Surrogate-model predictions

According to ML-estimated r2SCAN+rVV10, YCu5(10-10) [P6/mmm] deposited on HfZrO4(001) [P21] [ferroelectric hafnia (100)] (remark: this method failed a lab check: work of separation) has a work of separation of 1.8 J/m^2.

According to ML-estimated r2SCAN+rVV10, GdInO3(10-10) [P63cm] deposited on ZnTe(100) [F-43m] has a work of separation of 1.1 J/m^2.